Properties predicted by machine learning for possibly hypothetical materials (not first-principles results)

When a (100)-oriented surface of FePt$_{2}$ [P4/mmm] is calculated with ML-r²SCAN, the WF is 4.8 eV.
We ran ML-r²SCAN on a (100)-oriented surface of La$_{3}$PrH$_{8}$ [Pm-3m] and found that its WF is 2.4 eV.
We ran ML-r²SCAN on a (0001)-oriented surface of Zn$_{2}$Ti$_{5}$N$_{3}$ [R-3m] and found that its WF is 4.5 eV.
When a (301)-oriented surface of Mg$_{3}$Se$_{2}$ [P-42$_{1}$m] is calculated with ML-r²SCAN, the WF is 3.3 eV.
We ran ML-r²SCAN on a (201)-oriented surface of Sm$_{3}$Y$_{5}$Ag$_{4}$Bi$_{3}$P$_{6}$ [Cc] and found that its WF is 3.9 eV.
We ran ML-r²SCAN on the (001) surface of CaCo4Ga8 [I4/mmm] and found that its WF is 3.6 eV.
When a (210)-oriented surface of HfIr$_{2}$Zn [Fm-3m] is calculated with ML-r²SCAN, the WF is 4.1 eV.
When the (001) surface of Ta5VC3 [C2/m] is calculated with ML-r²SCAN, the WF is 4.2 eV.
We ran ML-r²SCAN on a (001)-oriented surface of ThIr$_{3}$As$_{2}$ [C2/m] and found that its WF is 3.7 eV.
We ran ML-r²SCAN on a (001)-oriented surface of Y$_{3}$Tc$_{2}$Ga [P4/mmm] and found that its WF is 3.7 eV.
We ran ML-r²SCAN on a (100)-oriented surface of Zr$_{4}$SbP [P4/mcc] and found that its WF is 3.8 eV.
When the (20-1) surface of MgTaAgTe4Rh [C2] is calculated with ML-r²SCAN, the WF is 4.7 eV.
When a (011)-oriented surface of Cr$_{5}$Se$_{3}$ [Pnma] is calculated with ML-r²SCAN, the WF is 4.2 eV.
We ran ML-r²SCAN on the (021) surface of GePdBe [Pmmn] and found that its WF is 4.7 eV.
We ran ML-r²SCAN on a (113)-oriented surface of Sc$_{7}$Ta$_{2}$Al$_{7}$ [Fmm2] and found that its WF is 3.8 eV.
We ran ML-r²SCAN on a (10-14)-oriented surface of Sc$_{3}$Hf$_{4}$N$_{8}$ [R-3m] and found that its WF is 2.8 eV.
When a (210)-oriented surface of Zr$_{2}$N [Pnnm] is calculated with ML-r²SCAN, the WF is 3.3 eV.
We ran ML-r²SCAN+rVV10 on a (10-10)-oriented surface of Sc$_{4}$GeSb$_{3}$ [P6$_{3}$/mmc] and found that its WF is 4.4 eV.
We ran ML-r²SCAN on the (105) surface of BaPt2Sb2 [I4/mmm] and found that its WF is 3.4 eV.
When a (001)-oriented surface of AgGeSeS$_{2}$ [C2/m] is calculated with ML-r²SCAN+rVV10, the WF is 5.7 eV.
We ran ML-r²SCAN on a (10-14)-oriented surface of TmAu$_{2}$Fe$_{9}$ [R-3m] and found that its WF is 3.9 eV.
We ran ML-r²SCAN on a (011)-oriented surface of V$_{6}$ZnAs$_{5}$ [Immm] and found that its WF is 4.5 eV.
We ran ML-r²SCAN on a (111)-oriented surface of CaLaGe$_{3}$ [Fmmm] and found that its WF is 3.4 eV.
When the (001) surface of SrNb2O5 [P4/mmm] is calculated with ML-r²SCAN, the WF is 2.3 eV.
When a (11-20)-oriented surface of LiTaNb$_{6}$Si$_{2}$N$_{8}$ [P6$_{3}$/mmc] is calculated with ML-r²SCAN, the WF is 4.1 eV.
We ran ML-r²SCAN on a (10-11)-oriented surface of 6H-perovskite Ba$_{3}$SmIr$_{2}$O$_{9}$ and found that its WF is 2.8 eV.
We ran ML-LDA on a (10-14)-oriented surface of Sr$_{4}$Ca$_{2}$LaAg$_{35}$Ir$_{2}$ [R3] and found that its WF is 3.8 eV.
We ran ML-r²SCAN on a (110)-oriented surface of Ba$_{6}$In$_{2}$N [Fm-3m] and found that its WF is 2.4 eV.
When a (10-1)-oriented surface of V$_{3}$ZnCo$_{2}$S$_{8}$ [P2/m] is calculated with ML-r²SCAN, the WF is 5.4 eV.
When a (100)-oriented surface of TiGa$_{2}$Si [P4$_{2}$/mmc] is calculated with ML-r²SCAN, the WF is 4.3 eV.
When the (31-2) surface of LaHf16As18N2 [C2/m] is calculated with ML-LDA, the WF is 4.2 eV.
We ran ML-r²SCAN on a (0001)-oriented surface of TaNb$_{2}$Ge$_{2}$C$_{2}$ [P6$_{3}$/mmc] and found that its WF is 5.6 eV.